# Output of a DFT surrogate (not calculations)

According to ML-DFT-r2SCAN, Hf2Mg3Si2W5Au4 in P-3m1 has a formation energy of -0.26 eV/atom. At the ML-r2SCAN with HSE06's shift level, amorphous (La2O3)0.527(TiO2)0.397(ZrO2)0.076 (remark: a learned potential made the glass; this method failed a lab check) shows an estimated Tauc gap of 4.70 eV.